Learned estimates of DFT results for materials that may not exist (not simulated directly)

Within ML-DD-r²SCANH with spin-orbit coupling, Al2AsInP2 (Cmc21, no. 36) is found to have a predicted bandgap energy of 2.5 eV.
Within ML-DFT-r2SCAN, MnNa2O6Tl2 (C2/m, no. 12) (remark: without LO-TO splitting) is found to have a top zone-centre optical mode of 554 cm⁻¹.
2L-AgPH2O2 was studied in ML-r²SCAN+rVV10 (remark: this method failed a lab check), where its work of separation equals 0.23 J/m^2.
β-Al0.75In0.5Ga0.75O3/β-Ga2O3 on β-Al0.75Ga1.25O3(−201) was studied in an ML model of a dielectric-dependent hybrid + spin-orbit coupling (remark: this method failed a lab check), where its VBM of the first layer relative to the second layer equals 0.4 eV.